Properties predicted by machine learning (not calculations).

La3YN4 (Cccm)
functional: ML-r2SCAN
κL (avg., isotopically pure, 300 K, r2SCAN-BTE): 3.6 W/m-K

Tl2AgVBr6 (P-1, no. 2), at 300 K
functional: ML-r2SCAN+rVV10
κL (isotopically pure): 0.318 W/m-K

Sc7Zn6Ga3N14 (P-1, no. 2), temperature: 300
functional: ML-r2SCAN
κL (avg., isotopically pure, 300 K, r2SCAN-BTE): 6.3 W/m-K

K2BeSe2 (Ibam), at 300 K
functional: ML-r2SCAN+rVV10
κL (isotopically pure): 2.12 W/m-K

KScSiSe2O2 (P-1, no. 2), at 300 K
functional: ML-r2SCAN
κL (isotopically pure): 1.35 W/m-K

SrPtO3 (Cmcm), at 300 K
functional: ML-r2SCAN
κL (isotopically pure): 28.5 W/m-K

CsW3Br3Cl4 (P-31c, no. 163), at 300 K
functional: ML-r2SCAN+U+rVV10
κL (isotopically pure): 0.34 W/m-K

HgZn5O6 (P31m, no. 157)
functional: ML-r2SCAN
κL (avg., isotopically pure, 300 K, r2SCAN-BTE): 7.0 W/m-K